Estimates for ideal, clean interfaces

## Be₂C(111) grown on CaSO₄(001)
estimated r2SCAN+rVV10 results
work of separation: 0.45 J/m²

## Ni₃Sn₄(001) grown on SrNb₄O₆(001)
estimated r2SCAN+rVV10 results
work of separation: 1.12 J/m²

## YCu₅(101̄0) grown on PdHg(111)
estimated r2SCAN+rVV10 results
work of separation: 3.01 J/m²

## I4/mmm La2O2Te(101) on P4/nmm PrOCl(001)
estimated r2SCAN+rVV10 results
work of separation: 0.33 J/m²

## K₂MgH₄(001) grown on K₂Se(111)
estimated r2SCAN+rVV10 results
work of separation: 0.21 J/m²

## I4/mcm Zr2Si(101) on P3121 BeF2(10-10)
estimated r2SCAN+rVV10 results
remark: this method failed a lab check: work of separation
work of separation: 0.89 J/m²

## C2/m In2Si2O7(110) on Fdd2 PtF4(010)
estimated r2SCAN+rVV10 results
work of separation: 0.42 J/m²

## Pt(100) grown on OsP₂(101)
estimated r2SCAN+rVV10 results
remark: this method failed a lab check: work of separation
work of separation: 3.73 J/m²

## YIr₂(110) grown on Ti₂AlN(0001)
estimated r2SCAN+rVV10 results
work of separation: 5.13 J/m²

## Rb₂Te(111) grown on CaNb₂O₄(010)
estimated r2SCAN+rVV10 results
work of separation: 1.04 J/m²

## AgMg(110) bonded to Nb₂C(011̄2)
estimated r2SCAN+rVV10 results
remark: this method has passed no lab check, and failed one on pairs that react
work of separation: 2.24 J/m²

## PtCoO₂(0001) grown on Sb(0001)
estimated r2SCAN+rVV10 results
work of separation: 2.98 J/m²

## Sr(001) bonded to tetragonal zirconia-type ZrO₂(101)
estimated r2SCAN+rVV10 results
remark: this method failed a lab check: a work of adhesion's change between two substrates
work of separation: 0.84 J/m²

## TmNiSb(110) grown on RbLaO₂(101̄4)
estimated r2SCAN+rVV10 results
work of separation: 0.96 J/m²

## MgCu₂(100) grown on ZrTe₂(0001)
estimated r2SCAN+rVV10 results
work of separation: 1.07 J/m²

## HfTe₃(001) grown on Rh₂P(100)
estimated r2SCAN+rVV10 results
work of separation: 2.28 J/m²

## Nb₄AlC₃(0001) grown on Ge₂Sb₂Te₅(0001)
estimated r2SCAN+rVV10 results
remark: this method failed a lab check: work of separation
work of separation: 2.36 J/m²

## V₂C(110) grown on CaCl₂(110)
estimated r2SCAN+rVV10 results
remark: this method failed a lab check: work of separation
work of separation: 0.87 J/m²

## Mg₂Ge(110) grown on Na₃OCl(110)
estimated r2SCAN+rVV10 results
work of separation: 0.96 J/m²

## LuTaO₄(111̄) grown on OsSi(100)
estimated r2SCAN+rVV10 results
work of separation: 1.45 J/m²

## IrO₂(101) grown on Ta(100)
estimated r2SCAN+rVV10 results
work of separation: 5.38 J/m²

## Ti₃AlN(110) grown on InS(010)
estimated r2SCAN+rVV10 results
remark: this method failed a lab check: work of separation
work of separation: 3.32 J/m²

## WN(0001) grown on Zr₂InN(0001)
estimated r2SCAN+rVV10 results
work of separation: 5.82 J/m²

## Cu(111) bonded to VSi₂(0001)
estimated r2SCAN+rVV10 results
remark: this method has passed no lab check, and failed one on pairs that react
work of separation: 3.22 J/m²